ML estimates for real and hypothetical materials:

ML-r2SCAN+rVV10 predicts that the (010) surface of CdGeS2 (Pmc21) (from the bulk band edges) has an ionization energy of 5.47 eV. ML-DFT-r2SCAN predicts that the (100) surface of K3GdSc2O6 (C2/m) (from the bulk band edges) has an ionization energy of 3.29 eV.